A fitted model's guesses (not first-principles results).

Formula  Space group  Functional  Formation energy from the elements [eV/atom]
Pb2Al2O5  P21  ML-DFT (r2SCAN)  -2.4
Ba$_{2}$Al$_{3}$Si  R-3m, no. 166  ML-DFT (r2SCAN)  -0.3
SrIr$_{2}$Ga$_{10}$  Cmcm, no. 63  ML-DFT (r2SCAN)  -0.4
Y$_{6}$SbAs$_{2}$P$_{3}$  C2/m, no. 12  ML-DFT (r2SCAN)  -1.8
TaRuRhGe  I-4m2, no. 119  ML-DFT (r2SCAN)  -0.5
Y$_{3}$Zn$_{9}$Ga$_{2}$Cu$_{6}$  P4/mbm, no. 127  ML-DFT (r2SCAN)  -0.3
V3Ti3BeGe2  P-62m  ML-DFT-PBEsol  -0.4
Cd$_{3}$InAsSe$_{2}$S  Pmm2, no. 25  ML-DFT (r2SCAN)  -0.7
NaPt$_{7}$N$_{16}$  R-3, no. 148  ML-DFT (r2SCAN)  0.3
YSnOSe2  P4/nmm  ML-r2SCAN+rVV10  -1.9
Y$_{2}$Mn$_{6}$Fe$_{2}$Co$_{7}$Mo$_{4}$  P6$_{3}$/mmc, no. 194  ML-DFT (r2SCAN)  0.0
NaPdNp$_{2}$S$_{4}$  R3m, no. 160  ML-DFT (r2SCAN)  -1.6
Rh2SiS5  I4/mmm  ML-r2SCAN+rVV10  -0.5
Sr$_{5}$Ga$_{2}$Bi$_{2}$Te$_{5}$  P2/m, no. 10  ML-DFT (r2SCAN)  -1.4
Zn$_{3}$Si$_{2}$S$_{7}$  Pc, no. 7  ML-DFT (r2SCAN)  -0.8
Gd$_{3}$Co$_{4}$Bi$_{4}$  Immm, no. 71  ML-r2SCAN+rVV10  -0.3
Cr$_{4}$AlB$_{6}$  Fmm2, no. 42  ML-DFT (r2SCAN)  -0.3
TiPb$_{7}$O$_{16}$  Fmmm, no. 69  ML-hybrid DFT (HSE06)  -1.0
Sc$_{3}$GeC  Cmcm, no. 63  ML-DFT (r2SCAN)  -0.8
TiMn$_{3}$Be$_{26}$Pt  P4/mbm, no. 127  ML-DFT (r2SCAN)  -0.2
Ba$_{3}$Mg$_{2}$Ga  Pm, no. 6  ML-DFT (r2SCAN)  -0.2
SrZn$_{3}$O$_{4}$  Pmc2$_{1}$, no. 26  ML-DFT (r2SCAN)  -1.9
LiZr$_{2}$N$_{3}$  Cmcm, no. 63  ML-hybrid DFT (HSE06)  -1.4
Sc$_{4}$Mo$_{2}$CuZn  R-3m, no. 166  ML-DFT (r2SCAN)  -0.1
TlWOF$_{6}$  Cm, no. 8  ML-r2SCAN+rVV10  -2.5
LaNiRu  P2$_{1}$2$_{1}$2, no. 18  ML-DFT (r2SCAN)  -0.2
TiV$_{2}$O$_{6}$  Cm, no. 8  ML-r2SCAN+U  -2.7
Y7CuCO7  Pmmn  ML-DFT (r2SCAN)  -2.9
Be3InPS3  R3m  ML-hybrid DFT (HSE06)  -0.9
C$_{14}$H$_{8}$Cu$_{2}$N$_{6}$O  C2/c, no. 15  ML-r2SCAN+rVV10  0.1
LiMg$_{2}$Ru  Pmmn, no. 59  ML-DFT (r2SCAN)  0.0
BaSr$_{4}$Al$_{5}$Sn$_{2}$Pd  Imm2, no. 44  ML-DFT (r2SCAN)  -0.5